Properties predicted by machine learning (not simulated directly)

ML-HSE06 + SOC gives the Al0.625Ga0.375As0.25P0.75/AlP heterojunction, coherently strained to (001)-oriented Al0.3125Ga0.6875P an estimated bandgap of Al0.625Ga0.375As0.25P0.75 of 2.0 eV.